Surrogate-model predictions

surrogate r2SCAN+rVV10 predicts that Cu2HgSiTe4 (001) [I-42m]/InP (100) [F-43m] has a work of separation W_sep of 1.4 J m⁻².

surrogate r2SCAN+rVV10 gives Zr2Ni (101) [I4/mcm]/MgTi2O5 (110) [Cmcm] (remark: this method failed a lab check: work of separation) a work of separation W_sep of 1.9 J m⁻².

surrogate r2SCAN+rVV10 gives Nd (0001) [P6_3/mmc]/FeSi (100) [P2_13] (remark: this method failed a lab check: work of separation) a work of separation W_sep of 3.4 J m⁻².

surrogate r2SCAN+rVV10 predicts that Pt (001)/Ca-terminated CaZrO3 (010) (remark: this method failed a lab check: a work of adhesion's change between two substrates) has a work of separation W_sep of 1.6 J m⁻².

surrogate r2SCAN+rVV10 predicts that Ti (0001) [P6_3/mmc]/YZn (110) [Pm-3m] has a work of separation W_sep of 3.1 J m⁻².

surrogate r2SCAN+rVV10 gives Cmmm Ta5B6(010) on Pm-3n V3Ge(110) a work of separation W_sep of 6.2 J m⁻².

surrogate r2SCAN+rVV10 predicts that ThP (100) [Fm-3m]/Ag2BaGeS4 (110) [I-42m] (remark: this method failed a lab check: work of separation) has a work of separation W_sep of 1.1 J m⁻².

surrogate r2SCAN+rVV10 gives Ni3P (110) [I-4]/Cu2CdSiTe4 (001) [I-42m] (remark: this method failed a lab check: work of separation) a work of separation W_sep of 1.1 J m⁻².

surrogate r2SCAN+rVV10 predicts that NdPt2 (100) [Fd-3m]/YSi2 (10-10) [P6/mmm] has a work of separation W_sep of 3.1 J m⁻².

surrogate r2SCAN+rVV10 gives B (10-11) [R-3m]/CaCO3 (0001) [R-3c] a work of separation W_sep of 1.8 J m⁻².

surrogate r2SCAN+rVV10 gives CdTe (100) [F-43m]/AgInO2 (01-12) [R-3m] a work of separation W_sep of 0.7 J m⁻².

surrogate r2SCAN+rVV10 predicts that SiTe2 (0001) [P-3m1]/Ti2O (01-11) [P-3m1] has a work of separation W_sep of 2.1 J m⁻².

surrogate r2SCAN+rVV10 predicts that Ir3Si (001) [I4/mcm]/CaTiO3 (010) [Pnma] (remark: this method failed a lab check: work of separation) has a work of separation W_sep of 2.5 J m⁻².

surrogate r2SCAN+rVV10 gives WN (10-10) [P-6m2]/MoSi2 (101) [I4/mmm] a work of separation W_sep of 2.1 J m⁻².

surrogate r2SCAN+rVV10 predicts that P63/mmc PdTe(0001) on Immm Li2PdO2(001) (remark: this method failed a lab check: work of separation) has a work of separation W_sep of 0.4 J m⁻².

surrogate r2SCAN+rVV10 predicts that Bi (0001)/AlF3 (10−10) (remark: this method failed a lab check: a work of adhesion's change between two substrates) has a work of separation W_sep of 0.2 J m⁻².

surrogate r2SCAN+rVV10 gives Cu(001) on SrO(001) (rock salt structure) (remark: this method failed a lab check: a work of adhesion's change between two substrates) a work of separation W_sep of 1 J m⁻².

surrogate r2SCAN+rVV10 gives Fd-3m Ge(110) on C2/m Sb2AsS2(20-1) a work of separation W_sep of 0.6 J m⁻².

surrogate r2SCAN+rVV10 predicts that P63/mmc Re(10-10) on R32 Ni3Se2(01-12) has a work of separation W_sep of 2.9 J m⁻².

surrogate r2SCAN+rVV10 predicts that I4/mmm Mn2Au(110) on Im-3m Nb(100) has a work of separation W_sep of 3.2 J m⁻².

surrogate r2SCAN+rVV10 gives KTbS2 (10-14) [R-3m]/LiO (10-10) [P6_3/mmc] a work of separation W_sep of 0.6 J m⁻².

surrogate r2SCAN+rVV10 predicts that KZnF3 (100) [Pm-3m]/CsPbBr3 (010) [Pnma] has a work of separation W_sep of 0.8 J m⁻².

surrogate r2SCAN+rVV10 predicts that PrHg (111) [Pm-3m]/LaNi2 (111) [Fd-3m] has a work of separation W_sep of 2.7 J m⁻².

surrogate r2SCAN+rVV10 gives YNi2 (110) [Fd-3m]/CaPtO3 (110) [Cmcm] (remark: this method failed a lab check: work of separation) a work of separation W_sep of 4.9 J m⁻².